FeAsCl8 (Pbcm); ML-r2SCAN+U+rVV10; estimated minimum direct energy gap: 2.29 eV
Li2SiTe2S (Immm); ML-r2SCAN+rVV10; estimated minimum direct energy gap: 1.30 eV
Ba3LaAlGeO8 (Pc); ML-DFT-HSE06; estimated minimum direct energy gap: 5.67 eV
yttrium(III) fluoride (Pm-3m); ML-r2SCAN+rVV10; estimated minimum direct energy gap: 7.88 eV
Lu6MoO12 (R-3); ML-DFT-PBEsol; estimated minimum direct energy gap: 1.91 eV
PbCr2SeO8 (Cmmm); ML-DFT-HSE06; estimated minimum direct energy gap: 1.95 eV
Li19Mg3ScTe14 (P-4m2); ML-DFT-HSE06; estimated minimum direct energy gap: 2.97 eV
Nb2O3(SO4)2 (R32); ML-r2SCAN+rVV10; estimated minimum direct energy gap: 2.95 eV
Pb2SbInS5 (Cmc21); ML-DFT-r2SCAN; estimated minimum direct energy gap: 1.53 eV
Mg2SbRuO6 (R3); ML-DFT-HSE06; estimated minimum direct energy gap: 2.17 eV
KMnCl3 (Pnma); ML-DFT-HSE06; estimated minimum direct energy gap: 5.39 eV
KCoScCl6 (C2); ML-DFT-HSE06; estimated minimum direct energy gap: 4.46 eV
CdUGe2O8 (Cmcm); ML-DFT-HSE06; estimated minimum direct energy gap: 3.93 eV
NaAgSiF6 (P212121); ML-DFT-r2SCAN; estimated minimum direct energy gap: 3.66 eV
Ca4ScHO5 (I-4); ML-DFT-r2SCAN; estimated minimum direct energy gap: 4.46 eV
Ag15AuB16O32 (P1); ML-DFT-r2SCAN; estimated minimum direct energy gap: 1.58 eV
Cs2LiH3 (Cmcm); ML-DFT-HSE06; estimated minimum direct energy gap: 4.02 eV
CdGe2I6 (Pc); ML-DFT-HSE06; estimated minimum direct energy gap: 2.81 eV
ScMoN3 (P21/m); ML-DFT-HSE06; estimated minimum direct energy gap: 2.15 eV
Cr2S2IBr (Pmm2); ML-DFT-HSE06; estimated minimum direct energy gap: 1.34 eV
scheelite-type rubidium metaperiodate; ML-DFT-r2SCAN; estimated minimum direct energy gap: 3.33 eV
BiCuMo2O8 (P2/c); ML-HSEsol; estimated minimum direct energy gap: 1.76 eV
Ba8Ca4AsP2Br15 (P21/c); ML-DFT-r2SCAN; estimated minimum direct energy gap: 2.07 eV
Zn2Mo6Se13S3 (P-1); ML-DFT-HSE06; estimated minimum direct energy gap: 1.55 eV